Rough figures, taken from calculations and perturbed at random

{"formula": "α-Al2O3", "sg": "R-3c", "case": "C on Al's site next to Y on Al's site", "xc": "approximate hybrid DFT (HSE06)", "binding energy (isolated defects minus complex) for C_Al (q = +1) + Y_Al (q = 0) -> (C_Al–Y_Al) (q = +1) [eV]": 0.87}
{"formula": "rhombohedral LaAlO3", "sg": "R-3c", "case": "Mg on Al's site next to a vacancy of O", "xc": "approximate hybrid DFT (HSE06)", "binding energy (isolated defects minus complex) for neutral defects [eV]": 4.04}
{"formula": "2H-WS2", "sg": "P63/mmc", "case": "C on S's site next to Mo on W's site", "xc": "approximate hybrid DFT (HSE06)", "binding energy (isolated defects minus complex) for Fermi energy at the valence band edge [eV]": 0.06}
{"formula": "Si (silicon)", "case": "Cl–Sn complex (Cl_i–Sn_Si)", "xc": "approximate hybrid DFT (HSE06)", "binding energy (isolated defects minus complex) for Sn_Si (q = 0) + Cl_i (q = 0) -> (Sn_Si–Cl_i) (q = 0) [eV]": -0.34}
{"formula": "2H-molybdenum disulfide", "case": "vacancy–Cl complex (V_Mo–Cl_S)", "xc": "approximate hybrid DFT (HSE06)", "binding energy (isolated defects minus complex) for Cl_S (q = +1) + V_Mo (q = -2) -> (Cl_S–V_Mo) (q = -1) [eV]": 2.28}
{"formula": "monoclinic hafnium oxide", "case": "W–S complex (W_Hf–S_O)", "xc": "approximate hybrid DFT (HSE06)", "remark": "some electrons of S_O–W_Hf(-4) may be the host's own; some electrons of W_Hf(-3) may be the host's own; a level of S_O–W_Hf may be missing", "binding energy (isolated defects minus complex) for S_O (q = -1) + W_Hf (q = -3) -> (S_O–W_Hf) (q = -4) [eV]": 1.01}
{"formula": "Si2N2O (disilicon dinitride oxide)", "sg": "#36", "case": "vacancy–N complex (V_O–N_O)", "xc": "approximate hybrid DFT (HSE06)", "binding energy (isolated defects minus complex) for N_O (q = 0) + V_O (q = +2) -> (N_O–V_O) (q = +2) [eV]": 0.04}
{"formula": "Ge (germanium)", "case": "vacancy–Al complex (V_Ge–Al_Ge)", "xc": "approximate hybrid DFT (HSE06)", "remark": "Al_Ge–v_Ge(-2) may not be converged", "binding energy (isolated defects minus complex) for neutral defects [eV]": 0.51}
{"formula": "zircon-type ZrSiO4", "case": "N–N complex (N_O–N_O)", "xc": "approximate hybrid DFT (HSE06)", "binding energy (isolated defects minus complex) for N_O (q = -1) + N_O (q = -1) -> (N_O–N_O) (q = -2) [eV]": -0.64}
{"formula": "h-boron nitride", "case": "O–B complex (O_N–B_N)", "xc": "approximate hybrid DFT (HSE06)", "binding energy (isolated defects minus complex) for B_N (q = -2) + O_N (q = +1) -> (B_N–O_N) (q = -1) [eV]": 2.57}
{"formula": "InP (indium phosphide)", "case": "H–N complex (H_i–N_P)", "xc": "approximate hybrid DFT (HSE06)", "binding energy (isolated defects minus complex) for Fermi energy at mid-gap [eV]": 1.46}
{"formula": "monoclinic zirconia", "sg": "#14", "case": "O–Si complex (O_i–Si_Zr)", "xc": "approximate hybrid DFT (HSE06)", "binding energy (isolated defects minus complex) for Si_Zr (q = 0) + O_i (q = -2) -> (Si_Zr–O_i) (q = -2) [eV]": 0.79}
{"formula": "bixbyite In2O3", "sg": "Ia-3", "case": "Hf on In's site next to interstitial H", "xc": "approximate hybrid DFT (HSE06)", "binding energy (isolated defects minus complex) for Fermi energy at the conduction band edge [eV]": -0.58}
{"formula": "beta-gallium oxide", "case": "vacancy–Ca complex (V_Ga–Ca_Ga)", "xc": "approximate hybrid DFT (HSE06)", "remark": "Ca_Ga–v_Ga(-4) may not be converged; Ca_Ga–v_Ga can rearrange into a lower defect; v_Ga can rearrange into a lower defect", "binding energy (isolated defects minus complex) for Fermi energy at the conduction band edge [eV]": -0.76}
{"formula": "zircon-type hafnium silicate", "case": "P–B complex (P_Si–B_Si)", "xc": "approximate hybrid DFT (HSE06)", "remark": "some electrons of B_Si–P_Si(-4) may be the host's own; B_Si–P_Si(-4) may not be converged; some electrons of P_Si(-3) may be the host's own", "binding energy (isolated defects minus complex) for B_Si (q = -1) + P_Si (q = -3) -> (B_Si–P_Si) (q = -4) [eV]": -0.39}
{"formula": "ordered Hf0.5Zr0.5O2", "sg": "#7", "case": "Si–La complex (Si_Hf–La_Hf), chemically ordered alloy", "xc": "approximate hybrid DFT (HSE06)", "remark": "the host may rearrange around La_Hf–Si_Hf(+2); the host may rearrange around La_Hf(+2)", "binding energy (isolated defects minus complex) for Fermi level at the host's own trapped hole's level [eV]": 0.7}
{"formula": "rutile SnO2", "sg": "P42/mnm", "case": "Ga on Sn's site next to Zn on Sn's site", "xc": "approximate hybrid DFT (HSE06)", "binding energy (isolated defects minus complex) for Ga_Sn (q = -1) + Zn_Sn (q = -2) -> (Ga_Sn–Zn_Sn) (q = -3) [eV]": -0.76}
{"formula": "4H-silicon carbide", "case": "Sc–Mg complex (Sc_Si–Mg_Si)", "xc": "approximate hybrid DFT (HSE06)", "binding energy (isolated defects minus complex) for Fermi energy at the valence band edge [eV]": 0.04}
{"formula": "A-type lanthanum oxide", "case": "Hf–Hf complex (Hf_La–Hf_La)", "xc": "approximate hybrid DFT (HSE06)", "binding energy (isolated defects minus complex) for Hf_La (q = -1) + Hf_La (q = -1) -> (Hf_La–Hf_La) (q = -2) [eV]": 0.55}
{"formula": "GaAs (gallium arsenide)", "case": "vacancy–B complex (V_As–B_Ga)", "xc": "approximate hybrid DFT (HSE06)", "remark": "B_Ga–v_As can rearrange into a lower defect; v_As can rearrange into a lower defect", "binding energy (isolated defects minus complex) for B_Ga (q = 0) + V_As (q = +1) -> (B_Ga–V_As) (q = +1) [eV]": -0.02}
{"formula": "α-quartz GeO2", "sg": "P3121", "case": "N on O's site next to Si on Ge's site", "xc": "approximate hybrid DFT (HSE06)", "binding energy (isolated defects minus complex) for Fermi energy at mid-gap [eV]": -0.17}
{"formula": "ZnSe (zinc selenide)", "case": "N–N complex (N_Se–N_Se)", "xc": "approximate hybrid DFT (HSE06)", "remark": "the host may rearrange around N_Se–N_Se(+2)", "binding energy (isolated defects minus complex) for N_Se (q = -1) + N_Se (q = -1) + 4 h⁺ -> (N_Se–N_Se) (q = +2) [eV]": 3.52}
{"formula": "GaN (gallium nitride)", "case": "Zn–B complex (Zn_Ga–B_Ga)", "xc": "approximate hybrid DFT (HSE06)", "binding energy (isolated defects minus complex) for B_Ga (q = 0) + Zn_Ga (q = 0) -> (B_Ga–Zn_Ga) (q = 0) [eV]": 0.18}
{"formula": "GaP (gallium phosphide)", "case": "Zn–S complex (Zn_Ga–S_P)", "xc": "approximate hybrid DFT (HSE06)", "binding energy (isolated defects minus complex) for S_P (q = +1) + Zn_Ga (q = -1) -> (S_P–Zn_Ga) (q = 0) [eV]": 0.04}
{"formula": "β-silicon nitride", "case": "O–O complex (O_N–O_N)", "xc": "approximate hybrid DFT (HSE06)", "remark": "the host may rearrange around O_N–O_N(-2); the host may rearrange around O_N(-1)", "binding energy (isolated defects minus complex) for O_N (q = -1) + O_N (q = -1) -> (O_N–O_N) (q = -2) [eV]": 0.31}
{"formula": "ZnTe", "sg": "F-43m", "case": "N on Te's site next to interstitial H", "xc": "approximate hybrid DFT (HSE06)", "binding energy (isolated defects minus complex) for neutral defects [eV]": 3.74}
{"formula": "MgO (magnesium oxide)", "case": "Sc–N complex (Sc_Mg–N_O)", "xc": "approximate hybrid DFT (HSE06)", "binding energy (isolated defects minus complex) for N_O (q = +1) + Sc_Mg (q = +1) -> (N_O–Sc_Mg) (q = +2) [eV]": -0.58}
{"formula": "alpha-quartz silica", "case": "Hf–C complex (Hf_Si–C_O)", "xc": "approximate hybrid DFT (HSE06)", "remark": "C_O–Hf_Si(+3) has rearranged away from the named sites; C_O–Hf_Si(+3) may not be converged; the host may rearrange around C_O–Hf_Si(+3)", "binding energy (isolated defects minus complex) for C_O (q = +2) + Hf_Si (q = 0) + h⁺ -> (C_O–Hf_Si) (q = +3) [eV]": 2.07}
{"formula": "InGaZnO4 (IGZO)", "sg": "#10", "case": "F–F complex (F_i–F_O), chemically ordered alloy", "xc": "approximate hybrid DFT (HSE06)", "remark": "F_i can rearrange into a lower defect", "binding energy (isolated defects minus complex) for Fermi energy at the conduction band edge [eV]": 1.39}
{"formula": "zinc-blende Si0.5Ge0.5", "sg": "#216", "case": "Sn–C complex (Sn_Ge–C_Si), chemically ordered alloy", "xc": "approximate hybrid DFT (HSE06)", "remark": "C_Si–Sn_Ge(0) can rearrange into a lower defect; C_Si(0) can rearrange into a lower defect; Sn_Ge(0) can rearrange into a lower defect", "binding energy (isolated defects minus complex) for Fermi energy at mid-gap [eV]": 0.34}
{"formula": "wurtzite ZnO", "sg": "P63mc", "case": "Sn on Zn's site next to interstitial H", "xc": "approximate hybrid DFT (HSE06)", "binding energy (isolated defects minus complex) for neutral defects [eV]": 1.07}
{"formula": "C-type yttrium oxide", "case": "N–Hf complex (N_O–Hf_Y)", "xc": "approximate hybrid DFT (HSE06)", "binding energy (isolated defects minus complex) for Hf_Y (q = 0) + N_O (q = -1) -> (Hf_Y–N_O) (q = -1) [eV]": 0.3}